A fitted model's guesses (not simulated directly):

Heusler InPd2Mg, In_Mg + Mg_In antisite pair, charge: 0
functional: ML-r2SCAN
close anti-site pair energy: 0.5 eV